Estimated by a model fitted to DFT

P at a Be site next to a P_O substitution in wurtzite BeO was studied in ML-HSE06 (remark: shallow levels aren't counted), where its 0/-2 level relative to the VBM equals 7.35 eV.